These calculated values have been blurred a little, so none is exact

| Formula | Symmetry | Case | Method | Remark | Result |
|---|---|---|---|---|---|
| wurtzite GaN | P63mc | C on N's site next to P on N's site | approximate hybrid DFT (HSE06) | - | (0/+1) donor level above the valence band 0.74 eV |
| monoclinic HfO2 | P21/c | N on O's site next to a vacancy of O | approximate hybrid DFT (HSE06) | - | binding energy (N_{O} (q = -1) + V_{O} (q = +2) -> (N_{O}-V_{O}) (q = +1), energy cost of separating the pair) 0.52 eV |
| 4H-SiC | P63mc | Ga on Si's site next to a vacancy of Si | approximate hybrid DFT (HSE06) | Ga_Si–v_Si(-1) can rearrange into a lower defect; Ga_Si–v_Si can rearrange into a lower defect; v_Si can rearrange into a lower defect | binding energy (Ga_{Si} (q = -1) + V_{Si} (q = 0) -> (Ga_{Si}-V_{Si}) (q = -1), energy cost of separating the pair) -0.21 eV |
| α-Al₂O₃ | - | substitutional Ga impurity at the Al site adjacent to the Al vacancy (Ga_{Al}–V_{Al}) | approximate hybrid DFT (HSE06) | Ga_Al–v_Al(+2) can rearrange into a lower defect; Ga_Al–v_Al can rearrange into a lower defect; v_Al(+2) can rearrange into a lower defect; the host may rearrange around v_Al(+2); v_Al can rearrange into a lower defect | binding energy (Ga_{Al} (q = 0) + V_{Al} (q = +2) -> (Ga_{Al}-V_{Al}) (q = +2), energy cost of separating the pair) -0.06 eV |
| wurtzite AlN | P63mc | B on Al's site next to Zr on Al's site | approximate hybrid DFT (HSE06) | some electrons of B_Al–Zr_Al(-2) may be the host's own | (−2/−1) double acceptor level above the valence band 5.54 eV |
| Si | - | migration of the Mn interstitial, q = +1, unpaired electrons: 4 | approximate DFT (r2SCAN) | - | migration energy (E_m) for three-dimensional transport 0.86 eV |
| beta-Ga₂O₃ | - | substitutional Li impurity at the Ga site adjacent to a substitutional N impurity at the O site (Li_{Ga}–N_{O}) | approximate hybrid DFT (HSE06) | - | binding energy (Li_{Ga} (q = 0) + N_{O} (q = +1) -> (Li_{Ga}-N_{O}) (q = +1), energy cost of separating the pair) 2.34 eV |
| α-quartz SiO₂ | P3₂21 | substitutional Al impurity at the Si site adjacent to a substitutional Al impurity at the Si site (Al_{Si}–Al_{Si}) | approximate hybrid DFT (HSE06) | - | binding energy (neutral pair from neutral constituents, energy cost of separating the pair) 0.36 eV |
| HfZrO₄ | Pc | substitutional C impurity at the O site adjacent to a substitutional Sc impurity at the Hf site (C_{O}–Sc_{Hf}), ordered alloy phase | approximate hybrid DFT (HSE06) | - | binding energy (C_{O} (q = +2) + Sc_{Hf} (q = -1) -> (C_{O}-Sc_{Hf}) (q = +1), energy cost of separating the pair) 0.33 eV |
| m-ZrO₂ | - | substitutional F impurity at the O site adjacent to a substitutional Sr impurity at the Zr site (F_{O}–Sr_{Zr}) | approximate hybrid DFT (HSE06) | - | binding energy (F_{O} (q = +1) + Sr_{Zr} (q = -2) -> (F_{O}-Sr_{Zr}) (q = -1), energy cost of separating the pair) 0.82 eV |